Output of a DFT surrogate for possibly hypothetical materials:

With ML-r2SCAN+rVV10, we obtain for a-Hf0.84Al0.08Ti0.08O1.96 (remark: a learned potential made the glass) an average cation coordination number of 6.24.

With ML-r2SCAN+rVV10, we obtain for amorphous Ta57La25Al18 oxide (remark: a learned potential made the glass) an average cation coordination number of 5.99.

Calculations on a-Si0.88Sr0.1Hf0.02O1.9 with ML-r2SCAN+rVV10 (remark: a learned potential made the glass) yield an average cation coordination number of 4.26.

Calculations on amorphous Bi47Mg31Zr22 oxide with ML-r2SCAN+rVV10 (remark: a learned potential made the glass) yield an average cation coordination number of 5.21.

With ML-r2SCAN+rVV10, we obtain for amorphous Ni71Zn25Si4 oxide (remark: a learned potential made the glass) an average cation coordination number of 4.50.

With ML-r2SCAN+rVV10, we obtain for a-Nb0.61Ta0.39O2.5 (remark: a learned potential made the glass) an average cation coordination number of 5.57.

With ML-r2SCAN+rVV10, we obtain for a-Hf0.7W0.19Sr0.11O2.08 (remark: a learned potential made the glass) an average cation coordination number of 6.21.

Calculations on amorphous Se80Al20 oxide with ML-r2SCAN+rVV10 (remark: a learned potential made the glass) yield an average cation coordination number of 4.15.

With ML-r2SCAN+rVV10, we obtain for a-Ti0.67Ba0.25Y0.08O1.71 (remark: a learned potential made the glass) an average cation coordination number of 6.28.

Calculations on amorphous tantalum yttrium oxynitride (Y/(Ta+Y) = 0.05, N/(N+O) = 0.5) with ML-r2SCAN+rVV10 (remark: a learned potential made the glass) yield an average cation coordination number of 5.43.

Calculations on a-Zr0.63Nb0.37O2.19 with ML-r2SCAN+rVV10 (remark: a learned potential made the glass) yield an average cation coordination number of 6.31.

Calculations on a-Ge0.75K0.13Mg0.12O1.69 with ML-r2SCAN+rVV10 (remark: a learned potential made the glass) yield an average cation coordination number of 4.72.

With ML-r2SCAN+rVV10, we obtain for a-Sn0.82Ga0.13Ti0.05O1.94 (remark: a learned potential made the glass) an average cation coordination number of 5.75.

Calculations on amorphous Si68Ca20B12 oxide with ML-r2SCAN+rVV10 (remark: a learned potential made the glass) yield an average cation coordination number of 4.25.

Calculations on a-Hf0.38Al0.28Si0.25Sr0.09O1.77 with ML-r2SCAN+rVV10 (remark: a learned potential made the glass) yield an average cation coordination number of 5.24.

Calculations on a-Hf0.58Ta0.42O2.21 with ML-r2SCAN+rVV10 (remark: a learned potential made the glass) yield an average cation coordination number of 6.18.